compound	symmetry	case	method	remark	result
Ca4MgN6Si2	Fddd	Li-on-Mg substitution	ML-HSE06 hybrid DFT	further charges may be stable	ε(0/-1) − Ev 0.4 eV
As2GeSr	I-42d	-	ML-r2SCAN and r2SCAN+rVV10	-	ion-clamped dielectric constant 11
ordered IrPa3Sn0.5Si0.5	C2/m	-	ML-r2SCAN meta-GGA	-	Drude plasma frequency 1.9 eV
amorphous Si0.89Mg0.08Ti0.03O1.47N0.3	-	-	ML-r2SCAN meta-GGA	a learned potential made the glass	formation energy per atom -2.5 eV per atom
Zr63Ta25Pt3Si9 glass (at.%)	-	-	ML-r2SCAN meta-GGA	a learned potential made the glass	formation energy per atom -0.1 eV per atom
Ba2Nb5O9(001) [P4/mmm] deposited on Te(10-10) [P3_121]	-	-	ML-r2SCAN+rVV10	this method failed a lab check	interfacial work of separation 1.1 J/m2
amorphous (MgO)0.579(Na2O)0.258(SiO2)0.164	-	-	ML-r2SCAN with HSE06's shift	a learned potential made the glass; this method failed a lab check	estimated optical band gap Eg from the Tauc plot 4.2 eV
As2Cs2GaNa(010) slab	Cmce	-	ML-r2SCAN+rVV10	-	ionisation energy 1.6 eV